ML-HSE06 predicts that YBi2O4Cl (P4/mmm) has an ion-clamped dielectric constant of 4.84.
ML-r2SCAN with HSE06 band edges predicts that Cl_O in orthorhombic barium carbonate (Pnma) (remark: further charges may be stable) has an acceptor ionization energy (0/-1) of 3.68 eV.
ML-r2SCAN gives amorphous B47Mo26P19Co8 (remark: a learned potential made the glass; the modulus is about 15% above a fully relaxed glass's) an elastic modulus of 213 GPa.
ML-HSE06 predicts that monoclinic ScCsP2S7 (C2) has a predicted band-gap energy of 3.19 eV.
ML-r2SCAN with HSE06 band edges predicts that a Zr5Pb3 contact on Si(110), with Bi segregated at the interface (remark: this method failed a lab check) has a φBn of 0.31 eV.
ML-r2SCAN gives cubic Zn3InCo2 (F-43m) a formation enthalpy of 0.08 eV atom⁻¹.
ML-r2SCAN with hybrid band edges predicts that an amorphous Nb2Ge2O9 gate dielectric on Ge (remark: a learned potential made the glass; this method failed a lab check) has an electron tunneling barrier of 1.47 eV.
ML-r2SCAN+rVV10 gives a tetragonal CoPt(001)/orthorhombic GeSe(100) junction (remark: this method failed a lab check) an interface separation energy of 2.01 J m-2.